Surrogate-model predictions

Task: estimate the estimated r²SCAN+rVV10 result for an YAg(110)/BaBiO$_{3}$(111) stack (remark: this method failed a lab check: work of separation).
Answer: work of separation 3.9 J/m2

Task: estimate the estimated r²SCAN+rVV10 result for a body-centered cubic W(110)/InNbO$_{4}$(110) stack (remark: this method failed a lab check: work of separation).
Answer: work of separation 2 J/m2